Source of all values: a machine-learned model estimating the named method's output, not calculations or measurements. Some random noise has been added.

Based on ML-HSE06 hybrid DFT, the association energy for neutral defects (isolated defects minus complex) for a vacancy of Hf next to B on Hf's site in HfO2 (Pca21) is estimated at about -0.3 eV.
Based on ML-HSE06 hybrid DFT, the binding energy (positive if they attract) (between neutral defects) for interstitial O next to interstitial Pt in zinc-blende SiGe (F-43m, an ordered alloy) is estimated at 0.8 eV.
Method: ML-r2SCAN meta-GGA; property: dopant segregation energy; structure: one W atom in an interstitial position at the interface between amorphous Hf₀.₇Al₀.₃O₁.₅₉N₀.₁₈ and SiGe (001) (remark: an idealized interface; a learned potential made the glass); value: 0.4 eV.
The ML-HSE06 hybrid DFT value of the attachment energy (one extra neutral interstitial joining a neutral cluster, positive if bound) for interstitial Al trapped by a vacancy decorated with two Ga on adjacent substitutional sites in Si is 4.42 eV.
Evaluating the Eb (neutral defects, isolated defects minus complex) for an O_i-Cd_W pair in 2H-tungsten(IV) sulfide (P63/mmc) with ML-HSE06 hybrid DFT gives about 1.0 eV.
The value we adopt for the ML-r2SCAN meta-GGA work of separation (relaxed separated slabs minus the joined interface, per unit area, with the impurity on its preferred side) of the Ag (111)/Zr-ended ZrB₂ (0001) interface after the addition of 13.2 O atoms per square nanometre (remark: not checked against measurements) is about 0.5 J/m².
At the ML-r2SCAN+rVV10 level, the work of separation for Sn (100) on PtSi (111) with 8.3 H atoms per square nanometre between them (remark: this method has passed no lab check, and failed one on pairs that react) is about 0.94 J/m².
ML-r2SCAN meta-GGA bulk-to-interface transfer energy (dopant energy at the best interface site minus that in the semiconductor) for the Ti_i defect located at the Si (111)/Os boundary (remark: an idealized interface): -2.60 eV.
